Output of a DFT surrogate for possibly hypothetical materials (not calculations).

Within an ML model of a dielectric-dependent hybrid + SOC, a β-Al$_{0.25}$In$_{0.5}$Ga$_{1.25}$O$_{3}$/β-(Al$_{0.375}$Ga$_{0.625}$)$_{2}$O$_{3}$ heterostructure, pseudomorphic on β-Al$_{0.75}$Ga$_{1.25}$O$_{3}$(001) (remark: this method failed a lab check) is found to have a valence band offset E$_{v}$(β-Al$_{0.25}$In$_{0.5}$Ga$_{1.25}$O$_{3}$) − E$_{v}$(β-Al$_{0.75}$Ga$_{1.25}$O$_{3}$) of 0.3 eV.